At the ML-r2SCAN+rVV10 with HSE06 band edges level, an Os(0001)/TiO2-terminated SrTiO3(001) (cubic perovskite structure) stack shows a φBn of 0.44 eV.

At the ML-DFT-HSE06 level, CoMgP [P4/nmm] shows a predicted Eg of 0.00 eV.

At the ML-G0W0 with spin-orbit coupling level, Cu3Si3Ge2O13 [I4/m] shows a predicted Eg of 4.47 eV.

At the ML-DFT-r2SCAN level, AgRu2La4(010) [Cc] shows a surface energy σ of 0.79 J/m².

At the ML-DFT-r2SCAN level, the MgIn–diamond(111) interface shows an interface energy E_int of 3.11 J/m².

At the ML-DFT-r2SCAN level, Y24Si7C [Pm] shows a heat of formation of -0.44 eV per atom.

According to ML-r2SCAN+rVV10, the point defect V_{Se}^{0} in Cd4HgSe5 [R3m] (Se-rich) has an energy of formation of 1.74 eV.

According to ML-r2SCAN+U+rVV10, V6Li3As3O17 [P1] has a heat of formation of -2.15 eV per atom.

At the ML-r2SCAN+U and HSE06 level, GeGa4O8 [C2/m] shows a total (electronic + ionic) dielectric constant of 10.2.

At the ML-r2SCAN, quasi-harmonic to first order level, LaO6 [Pm-3m] shows a r²SCAN orientation-averaged coefficient of linear thermal expansion at 300 K of 29.0 ppm/°C.

At the ML-DFT-HSE06 level, a-Al0.83Y0.17O1.091N0.273 (remark: a learned potential made the glass) shows a predicted band gap including tail states of 4.18 eV.

At the ML-DFT-r2SCAN level, Cd8Te7S [F-43m] shows a high-frequency dielectric constant ε∞ (r2SCAN) of 7.39.

According to an ML model of the study of adsorption in HSE06 (starting from r2SCAN+rVV10's structures), Ni3WGe2(100) [C2/m] has a hybrid-DFT (HSE06) adsorption energy for *O of -0.08 eV.

According to ML-HSE06 + SOC, the CdMgSe (Cd content 31.25%)/MgSeTe (Te content 12.5%) interface (substrate: Zn0.25Cd0.75Se(001)) (remark: this method failed a lab check) has a valence-band offset (Cd0.3125Mg0.6875Se minus MgSe0.875Te0.125) of -0.11 eV.

At the ML-DFT-HSE06 level, the (010) surface of K5H3F2 [C2/m] (from the bulk band edges) shows an ionization potential (IP) of 4.20 eV.

According to ML-DFT-r2SCAN, Co38Fe27Nb14B21 amorphous alloy (remark: a learned potential made the glass; the modulus is about 15% above a fully relaxed glass's) has an elastic modulus (E) of 180 GPa.